A machine-learned model estimated all of the following values to approximate the stated functional; they are not calculations or measurements. Some random noise has been added.

In the ML-estimated r2SCAN+rVV10 description of the Cu(111)/rock salt-type CaO(001) boundary decorated with 13.8 atoms/nm² of B (remark: this method failed a lab check: a work of adhesion's change between two substrates), the work of separation (relaxed separated slabs minus the joined interface, per unit area, with the impurity on its preferred side) is 1.3 J/m².
The value we adopt for the ML-estimated r2SCAN work of separation after relaxation of the Ba(110)/tungsten carbide-type MoC(10-10) interface with C at a dose of 9.4e14 cm^-2 (remark: not checked against measurements) is 2.2 J/m2.
ML-estimated r2SCAN+rVV10 puts the separation energy per unit area (after relaxation, impurity kept on the side that minimizes the energy) for the Ag(111)-on-fluorite-type NiSi2(111) interface carrying 10.0 atoms of Mg per square nanometre (remark: this method has passed no lab check, and failed one on pairs that react) at about 2.3 J/m².
ML-estimated r2SCAN | W(110)/WC-ended ζ-Fe2N-type W2C(110) with N at a dose of 2.5e14 cm^-2 between film and substrate (remark: not checked against measurements) | relaxed separation energy per unit area | 4.2 J/m2
The ML-estimated r2SCAN result for the relaxed film-substrate work of separation of an interface holding 3.5 atoms/nm² of Zr between W(110) and Ta-ended TaN(10-12) (tungsten carbide structure) (remark: not checked against measurements) is 4.6 J/m2.
According to ML-estimated r2SCAN, the relaxed work of separation (cost per unit area of detaching the film, with the impurity on the more favourable face) for the V(110)-on-fluorite-type PbF2(111) interface carrying an amount of Cr equivalent to 0.60 ML (remark: not checked against measurements) equals 1.21 J/m2.
The ML-estimated r2SCAN work of separation after relaxation for Cr(110) deposited over Cl at a coverage of 0.43 ML on Pd2Si(10-11) (Fe2P structure) (remark: not checked against measurements) is 0.1 J/m2.
The ML-estimated r2SCAN value of the interfacial work of separation for a layer of Zn(0001) on a substrate of Al2O3(0001) (corundum structure) with N at a dose of 1.2e15 cm^-2 sandwiched between them (remark: not checked against measurements) is 1.13 J/m².
The relaxed film-substrate work of separation for Co(0001) deposited over F at 9.4 atoms per nm² on Mo2C(101) (ζ-Fe2N structure) (remark: not checked against measurements), according to ML-estimated r2SCAN, is about 0.35 J/m2.
Here the relaxed work of separation (impurity left on the energetically preferred surface) for an interface holding B impurities at 3.2e14 cm⁻² between NiAl(110) and ThO2(111) (fluorite structure) (remark: this method failed a lab check: a work of adhesion's change between two substrates) is given by ML-estimated r2SCAN+rVV10 as 1.7 J/m2.
Checked the ML-estimated r2SCAN+rVV10 relaxed interfacial work of separation for a film of Au(111) on zinc blende-type SiC(110) with B at 8.5 atoms per nm² at the interface (remark: this method failed its lab check) and got about 3.4 J/m2.
Applied to a layer of Sn(100) on a substrate of TiSi2(001) (C54 structure) with N at 10.2 atoms per nm² sandwiched between them (remark: this method has passed no lab check, and failed one on pairs that react), ML-estimated r2SCAN+rVV10 gives the relaxed separation work (lower of the values for leaving the impurity on the film or on the substrate) as 0.6 J/m².
The ML-estimated r2SCAN+rVV10 result for the interfacial work of separation of Au(111) on Pd-ended delafossite-type PdCoO2(0001) with O at an areal density of 4.2 nm^-2 between them (remark: this method has passed no lab check, and failed one on pairs that react) is 1.8 J/m2.
